| Formula | Space group | Functional | Remark | Result |
|---|---|---|---|---|
| LiMgHf4N6 | Pmmm | ML-DFT (r2SCAN) | - | resistivity ρ at 300 K 27.7 μΩ-cm |
| largely disordered BaW deposited on ZrO$_2$ | - | ML-DFT (r2SCAN) | a learned potential made the glass; this method failed a lab check | WF_eff 3.47 eV |